Estimates from a network trained on simulations for known or invented materials (not simulated directly)

crystal & space group & case & method & electron affinity [eV] \\
\hline
CuInGeS$_4$ & I$\bar{4}$, tetragonal & (100) surface, from the bulk band edges & ML-r2SCAN & 4.72 \\